crystal, theory, Schottky barrier to the conduction band [eV]
Ir(111) on a KBr(110) substrate, ML-r²SCAN+rVV10 with HSE06 band edges, 2.78
Ti(0001) on a SnO2(110) substrate, ML-r²SCAN+rVV10 with HSE06 band edges, -0.41
Cu(111) on a rutile-type TiO2(100) substrate, ML-r²SCAN+rVV10 with HSE06 band edges, 0.28
Al(111) on Ti-ended CaTiO3(010) (orthorhombic perovskite structure), ML-r²SCAN+rVV10 with HSE06 band edges, 0.20
Sn(100) on a CaSnO3(001) substrate, ML-r²SCAN+rVV10 with HSE06 band edges, 0.67
Ce(111) on SrMoO4(001) (scheelite structure), ML-r²SCAN+rVV10 with HSE06 band edges, 0.55
NiAl(110) on a Li3PO4(110) substrate, ML-r²SCAN+rVV10 with HSE06 band edges, 4.49
Sn(100) on a CaWO4(001) substrate, ML-r²SCAN+rVV10 with HSE06 band edges, 1.16
Sn(100) on a β-gallia-type Ga2O3(100) substrate, ML-r²SCAN+rVV10 with HSE06 band edges, 0.50
AgMg(110) on a BaSO4(001) substrate, ML-r²SCAN+rVV10 with HSE06 band edges, 2.89
Pt3Sn(111) on NaTaO3(120) (orthorhombic perovskite structure), ML-r²SCAN+rVV10 with HSE06 band edges, 0.64
Sb(0001) on LaScO3(100) (orthorhombic perovskite structure), ML-r²SCAN+rVV10 with HSE06 band edges, 3.17
Pd(111) on a rutile-type GeO2(101) substrate, ML-r²SCAN+rVV10 with HSE06 band edges, 1.00
Pt(001) on Si-ended La2SiO5(010) (X1 oxyorthosilicate structure), ML-r²SCAN+rVV10 with HSE06 band edges, 3.15
Co(0001) on a LaGaO3(100) substrate, ML-r²SCAN+rVV10 with HSE06 band edges, 1.98
La(111) on a La2SiO5(−101) substrate, ML-r²SCAN+rVV10 with HSE06 band edges, 1.54
Pt3Sn(111) on a ZnO(11−20) substrate, ML-r²SCAN+rVV10 with HSE06 band edges, 0.44
CuZn(110) on a NaCl(110) substrate, ML-r²SCAN+rVV10 with HSE06 band edges, 2.98
Pb(111) on SiO2(101) (α-cristobalite structure), ML-r²SCAN+rVV10 with HSE06 band edges, 3.36
Pd(111) on an Y2Si2O7(111) substrate, ML-r²SCAN+rVV10 with HSE06 band edges, 3.16
NiAl(110) on a Ta3N5(011) substrate, ML-r²SCAN+rVV10 with HSE06 band edges, 0.17
Tl(0001) on a NaCl(001) substrate, ML-r²SCAN+rVV10 with HSE06 band edges, 2.48
TiN(001) on a LaGaO3(120) substrate, ML-r²SCAN+rVV10 with HSE06 band edges, 1.42
AgMg(110) on a rutile-type TiO2(110) substrate, ML-r²SCAN+rVV10 with HSE06 band edges, 0.40
CuZn(110) on Al2SiO5(101) (andalusite structure), ML-r²SCAN+rVV10 with HSE06 band edges, 2.83
Sb(0001) on CaTiO3(100) (orthorhombic perovskite structure), ML-r²SCAN+rVV10 with HSE06 band edges, 0.65
Li(110) on a corundum-type Ga2O3(01−12) substrate, ML-r²SCAN+rVV10 with HSE06 band edges, 0.29
CuPd(110) on an AlPO4(10−12) substrate, ML-r²SCAN+rVV10 with HSE06 band edges, 3.23
Pd(111) on an YPO4(100) substrate, ML-r²SCAN+rVV10 with HSE06 band edges, 4.30
Al(111) on Sr-ended SrZrO3(101) (orthorhombic perovskite structure), ML-r²SCAN+rVV10 with HSE06 band edges, 0.88
CoAl(110) on Al-ended LiAlO2(101) (γ-LiAlO2 structure), ML-r²SCAN+rVV10 with HSE06 band edges, 2.99
Li(110) on a rutile-type TiO2(110) substrate, ML-r²SCAN+rVV10 with HSE06 band edges, 0.25